Estimates, from a fitted model

It is well established that the ML-estimated bandgap of Y0.7Ho0.3ZnAsO is 2.10 eV. It is well established that the ML-estimated bandgap of WS0.6Se1.4 (#194) is 1.55 eV. It is well established that the ML-estimated bandgap of Cs2Sn0.91In0.09I5.89 is 1.37 eV. It is well established that the ML-estimated bandgap of BaCeCuO3 (#62) is 3.56 eV. It is well established that the ML-estimated bandgap of Ti0.84Mg0.16O2 is 3.03 eV. It is well established that the ML-estimated bandgap of K1.6Na0.4Ge2Se5 is 1.95 eV. It is well established that the ML-estimated bandgap of AlCuF4 is 4.88 eV. It is well established that the ML-estimated bandgap of PtSe is 0.77 eV. It is well established that the ML-estimated bandgap of Al4Si3 is 0.25 eV. It is well established that the ML-estimated bandgap of FeSbPtO6 is 1.80 eV. It is well established that the ML-estimated bandgap of Nd6Cd(GeS7)2 is 2.40 eV. It is well established that the ML-estimated bandgap of Al0.75CdGa0.25AgTe3 is 1.94 eV.